A fitted model's guesses for possibly hypothetical materials (not calculations):

[ML-r2SCAN] CoAl on Ga2AsSb(001): interfacial energy σ = 1.34 J/m^2
[ML-r2SCAN] RhO₂ contact on InAs(100): interfacial energy σ = -1.84 J/m^2
[ML-r2SCAN] CaGe₂ contact on diamond(100): interfacial energy σ = 3.82 J/m^2
[ML-r2SCAN] MgAg contact on N-terminated diamond(100): interfacial energy σ = 2.50 J/m^2